Neural-network predictions for materials that may not exist (not first-principles results).

hexagonal NaCuFe₂O₄ in P6̄m2 by ML-r²SCAN+U → hole mass 5.5 m_e
Na2Ni(C2O4)2 in R-3c by ML-r²SCAN → hole mass 4.4 m_e
tetragonal CaTh(PO₄)₂ in I4̄m2 by ML-r²SCAN → hole mass 3.02 m_e
monoclinic P₁₆H₃₀N₂O₄ in Cm by ML-r²SCAN+rVV10 → hole mass 3.3 m_e
triclinic Li₉VCd₂Ag₂O₁₀ in P1̄ by ML-r²SCAN → hole mass 2.99 m_e
rhombohedral K₃Rb₁₀LaIn₂Cl₁₈ in R3 by ML-r²SCAN+rVV10 → hole mass 18.0 m_e
monoclinic CuMgSi₃N₅ in Cc by ML-r²SCAN+rVV10 → hole mass 3.7 m_e
orthorhombic PbGa₂O₄ in Ama2 by ML-r²SCAN → hole mass 3.06 m_e
W7PoO24 in P-1 by ML-r²SCAN+U → hole mass 3.9 m_e
monoclinic C₇H₅Cl₆OSb in P2₁/m by ML-r²SCAN+rVV10 → hole mass 5.6 m_e
monoclinic Sn₂Cu₃O₂(NO₃)₂(SeO₃)₂ in P2 by ML-r²SCAN+rVV10 → hole mass 12.2 m_e
Cs3Rb9In4Te9S3 in P21/c by ML-r²SCAN+rVV10 → hole mass 6.1 m_e
trigonal AgBrF₆ in P3̄m1 by ML-r²SCAN → hole mass 1.11 m_e
monoclinic TlAlBr₄ in P2/c by ML-r²SCAN+rVV10 → hole mass 2.12 m_e
monoclinic Tl₂HfI₂Cl₄ in C2/m by ML-r²SCAN+rVV10 → hole mass 1.26 m_e
triclinic Cs₂TaSn₃I₆Br₆ in P1̄ by ML-r²SCAN+rVV10 → hole mass 3.7 m_e